Estimated by a model fitted to DFT

crystal & theory & remark & W_sep [J/m^2] \\
\hline
Mn₂Au(001) [I4/mmm] on an YB₄(001) [P4/mbm] substrate & ML-r²SCAN+rVV10 & - & 3.7 \\
P-6m2 TaN(10-10) on Pbam PbZrO3(001) & ML-r²SCAN+rVV10 & this method failed a lab check: work of separation & 1.81 \\
Co₂MnGa(100) [Fm-3m] on a LaOS(201) [Cmce] substrate & ML-r²SCAN+rVV10 & this method failed a lab check: work of separation & 1.91 \\
interface between Ce(111) and B-terminated ZrB₂(0001) (aluminium diboride structure) & ML-r²SCAN+rVV10 & this method has passed no lab check, and failed one on pairs that react & 5.74 \\